Estimates, from a fitted model

# ML-estimated work function [eV]; ML-estimated volume per atom [Å³]; ML-estimated Young's modulus [GPa]; ML-estimated formation enthalpy [eV per atom]; ML-estimated modulus of compression [GPa]
monoclinic Cr3Cu4 (C2/m, no. 12) 4.3 12.55 160 0.10 130
Ba24Si136 3.7 20.2 110 -0.21 80
Rh2As2Se 5.0 16.76 160 -0.51 150
Rb2Sn(AsSe3)2 4.6 30.0 27 -0.62 20
Tb5S7 4.3 21.6 100 -2.36 90
BiSeCl 5.2 27.4 32 -0.67 30
I-42m V3S0.95N0.05 3.7 12.79 240 -0.63 200
La0.12Ca0.88B6 2.8 10.28 230 -0.44 170